formula, space group, system, functional, energy of formation [eV]
CsAlGeS4, "I-4, no. 82", "neutral Cs vacancy, Cs-rich growth conditions", ML-r²SCAN, 4.7
zirconia (ZrO2), "I41/amd, no. 141", "neutral O vacancy, O-rich growth conditions", ML-r²SCAN, 6.6
Mo6PtZn3N2 (molybdenum platinum zinc nitride), "R32, no. 155", "neutral N vacancy, N-rich growth conditions", ML-r²SCAN, 1.9
Ta2Zn3 intermetallic, "Cmcm, no. 63", "neutral Ta vacancy, Ta-rich growth conditions", ML-r²SCAN, 2.3